In0.1875Ga0.8125As/ZnS0.4375Te0.5625 heterojunction, pseudomorphic on GaAs(001) | ML-HSE06+SOC (remark: this method failed a lab check) | valence band offset of In0.1875Ga0.8125As with respect to ZnS0.4375Te0.5625: 0.32 eV
Al0.9375Ga0.0625As0.0625Sb0.9375/GaAs0.5P0.5 heterojunction, pseudomorphic on GaAs(001) | ML-HSE06+SOC (remark: this method failed a lab check) | valence band offset of Al0.9375Ga0.0625As0.0625Sb0.9375 with respect to GaAs0.5P0.5: 0.82 eV
In0.375Al0.625P/AlAs0.9375P0.0625 heterojunction, pseudomorphic on GaAs(001) | ML-HSE06+SOC (remark: this method failed a lab check) | valence band offset of In0.375Al0.625P with respect to AlAs0.9375P0.0625: -0.23 eV
ZnSe0.6875Te0.3125/Ge heterojunction, pseudomorphic on Al0.5625Ga0.4375As(001) | ML-HSE06+SOC (remark: this method failed a lab check) | valence band offset of ZnSe0.6875Te0.3125 with respect to Ge: -0.95 eV
In0.1875Ga0.8125As0.3125Sb0.6875/Zn0.0625Cd0.9375Se heterojunction, pseudomorphic on ZnTe(001) | ML-HSE06+SOC (remark: this method failed a lab check) | valence band offset of In0.1875Ga0.8125As0.3125Sb0.6875 with respect to Zn0.0625Cd0.9375Se: 1.32 eV
In0.125Ga0.875Sb/In0.25Al0.75Sb heterojunction, pseudomorphic on InAs(001) | ML-HSE06+SOC (remark: this method failed a lab check) | valence band offset of In0.125Ga0.875Sb with respect to In0.25Al0.75Sb: 0.30 eV
In0.0625Al0.4375Ga0.5P/AlAs heterojunction, pseudomorphic on InAs(110) | ML-HSE06+SOC (remark: this method failed a lab check) | valence band offset of In0.0625Al0.4375Ga0.5P with respect to AlAs: 0.08 eV
Zn0.4375Cd0.5625Se/In0.1875Al0.3125Ga0.5Sb heterojunction, pseudomorphic on InAs(001) | ML-HSE06+SOC (remark: this method failed a lab check) | valence band offset of Zn0.4375Cd0.5625Se with respect to In0.1875Al0.3125Ga0.5Sb: -1.34 eV
Mg0.3125Zn0.6875O/GaN on GaN(0001) | ML-HSE06+SOC (remark: this method failed a lab check) | valence band offset of Mg0.3125Zn0.6875O with respect to GaN: -0.20 eV
GaAs0.625Sb0.375/In0.4375Al0.5Ga0.0625As on InP(001) | ML-HSE06+SOC (remark: this method failed a lab check) | valence band offset of GaAs0.625Sb0.375 with respect to In0.4375Al0.5Ga0.0625As: 0.63 eV
In0.6875Ga0.3125As/Al0.125Ga0.875Sb on GaSb(001) | ML-HSE06+SOC (remark: this method failed a lab check) | valence band offset of In0.6875Ga0.3125As with respect to Al0.125Ga0.875Sb: -0.40 eV
Si0.75Ge0.25/GaAs heterojunction, pseudomorphic on GaAs(001) | ML-HSE06+SOC (remark: this method failed a lab check) | valence band offset of Si0.75Ge0.25 with respect to GaAs: 0.06 eV